ML estimates for known or invented materials (not calculations):

With ML-r2SCAN, quasi-harmonic to first order, we obtain for Ni2IrSb6 in P-31m a mean linear thermal expansion at 300 K by r2SCAN of 9.6 10⁻⁶/K.
Calculations on hexagonal Si₃N₄(101̄0) with a tetragonal MgF₂(100) overlayer with ML-r2SCAN+rVV10 (remark: this method failed a lab check) yield a work of separation of 1.61 J/m².
With ML-r2SCAN meta-GGA, we obtain for NbFeGa in Pnma a plasma frequency of 2.15 eV.
Calculations on a tetragonal SnO₂(100)/kesterite Cu₂ZnSnS₄(001) heterostructure, coincidence cell 3 with ML-r2SCAN+rVV10 with HSE06 band edges yield a valence offset (film less substrate) of -2.61 eV.
With ML-r2SCAN+rVV10, we obtain for Sr₅OSe₄ in I4 an estimated band gap of 2.78 eV.
With ML-r2SCAN meta-GGA, we obtain for the amorphous Al₂O₃–CdTi interface (remark: a learned potential made the glass; this method failed a lab check) an effective work function of 3.74 eV.
Calculations on Sr₃LaRhO₆ (101̄4) in R3̄c with ML-r2SCAN+rVV10 yield an ionization potential of 2.98 eV.
Calculations on the HfN(100)–1L PtTe₂ interface with ML-r2SCAN+rVV10 yield a unrelaxed work of separation of 1.59 J/m².
Calculations on La₂Fe₁₅Bi₃O₃₀ in P4₂/mcm with ML-r2SCAN+U yield a formation energy of -1.85 eV/atom.
Calculations on Hf₂ZrN (101) in Pnna with ML-r2SCAN meta-GGA yield a work function of 3.39 eV.
With ML-r2SCAN+rVV10, we obtain for a-Al₂₈.₈Bi₁₁.₂O₆₀ (remark: a learned potential made the glass) a Young's modulus of 104 GPa.
Calculations on a-Hf₂₂.₉Ta₄.₄Al₄.₁Mg₂.₇O₆₅.₈ with ML-r2SCAN+rVV10 (remark: a learned potential made the glass) yield a density of 8.41 g/cm³.